All values below are estimates from a machine-learned model of what the named method would give, not calculations or measurements. Some random noise has been added.

In the ML-estimated HSE06 description of the hafnium–oxygen complex (Hf_W–O_S) in tungstenite (WS2) (P6_3/mmc, hexagonal), the pairing energy for neutral defects (energy cost of separating the pair) is 0.5 eV.
Our ML-estimated r²SCAN estimate of the segregation energy per dopant atom for an interstitial ruthenium atom at the interface that Si (110) forms with Cu (remark: an idealized interface) is about -1.8 eV.
This section concerns an extra iron atom between lattice sites at the plane of contact between BeAu and Si (001) (remark: an idealized interface), whose dopant segregation energy (positive if the dopant prefers the semiconductor interior to every interface site) in ML-estimated r²SCAN is about -1.5 eV.
For interstitial sodium attached to a monovacancy with one In substituted in its first shell in diamond cubic silicon, the neutral-interstitial binding energy expected from ML-estimated HSE06 is 1.89 eV.
The ML-estimated r²SCAN data give the relaxed separation work for Nb (110) in contact with rutile-structured MgF₂ (101) across an interface containing sulfur at a dose of 1.3e15 cm^-2 (remark: not checked against measurements) as about 0.0 J/m².
The ML-estimated HSE06 number for the complex binding energy (positive means attraction) for neutral pair from neutral constituents of the vacancy-Co pair (Vac_La–Coᵢ) in A-La₂O₃ is about 6.3 eV.
When the tellurium-on-Ge substitution placed at the Lu₃Si₅-on-Ge (111) interface (remark: an idealized interface) is treated with ML-estimated r²SCAN, the interface segregation energy (lowest-energy interface site minus semiconductor bulk site) is -3.01 eV.
The ML-estimated r²SCAN+rVV10 data give the relaxed separation work for RuAl (110) bonded to ZrO₂ (111) (baddeleyite type) with carbon at an areal density of 8.1 nm^-2 in between (remark: this method failed a lab check: a work of adhesion's change between two substrates) as 0.96 J/m².
The ML-estimated HSE06 prediction for the complex binding energy (positive = bound) for neutral pair from neutral constituents of the (Pd_i–Cu_i) defect complex in baddeleyite (ZrO2) is 0.88 eV.
[ML-estimated HSE06] The binding energy (positive if they attract) (between neutral defects) for a C–N defect pair (C(i)–N(i)) in cubic ZnS is 3.44 eV.
[ML-estimated r²SCAN+rVV10] The relaxed work of separation for Bi (0001) deposited over 8.2 atoms/nm² of boron on zircon-structured YVO₄ (100) (remark: this method failed a lab check: a work of adhesion's change between two substrates) is 0.3 J/m².
The table lists the ML-estimated HSE06 binding energy (positive if they attract) (between neutral defects) for the Si–Ge complex (SiO–GeTi) in anatase (titania) as 0.1 eV.
Going by ML-estimated r²SCAN, the work of separation after relaxation for Co2Si-structured Ni₂Si (100) covered first with fluorine at an areal density of 11.6 nm^-2 and then with Ba (110) (remark: not checked against measurements) should be 1.8 J/m².
Note that the ML-estimated r²SCAN bulk-to-interface segregation energy for substitutional tin on the Ge site placed at the Zr₂Si (relaxed from COD 2310931)-on-Ge (001) interface (remark: an idealized interface) is -0.2 eV.
In the case of a pair made of a N substitutional and a S interstitial defect in diamond cubic Si, the binding energy (positive if they attract) (between neutral defects) from ML-estimated HSE06 is 2.8 eV.
ML-estimated HSE06 puts the association energy (energy cost of separating the pair) for neutral defects for the Te-Cl pair (Te_O–Cl_i) in HfSiO4 (I41/amd) at about 1.95 eV.
